compound & theory & remark & ideal work of separation [J/m^2] \\
\hline
Ti2PS2 homobilayer & ML-r2SCAN+rVV10 & this method failed a lab check & 0.371 \\